Estimates, from a fitted model

# ML-estimated melting temperature T_m [kelvin]; ML-estimated thermal conductivity [W/(m K)]; ML-estimated atomic volume [Å³]; ML-estimated shear modulus [GPa]
Al5 Cu1 Se8 = 1454, 2.40, 23.5, 24.0
Cs4InGaCl10 = 745, 0.51, 32.6, 6.2
Ho2 Pt17 = 2135, 35.2, 16.06, 77
Ni3P2 = 1380, 20.2, 11.66, 63
Sm1 W1 = 1730, 14.1, 23.3, 32.8
BaH2WO5 = 995, 1.55, 12.89, 21.7
Br14 Cl1 P2 = 296, 0.70, 32.9, 4.31
Ru0.91Rh0.09 = 2379, 81, 13.61, 186
Hg1 I3 Tl1 = 524, 0.266, 39.1, 6.9
Pb4 Sr1 = 819, 16.1, 31.1, 13.9
Br4 Pb1 = 394, 0.55, 36.1, 4.90
Ge2 Yb1 = 1291, 14.2, 20.8, 37.0
Zn2In = 575, 88, 18.39, 19.6
TmSe0.65S0.36O0.015 (Fm-3m, #225) = 2293, 15.0, 21.4, 44.2
SrCl3 = 723, 0.94, 25.3, 12.9
Ni2ErGaS5 (Cmc21) = 1402, 2.01, 18.20, 35.3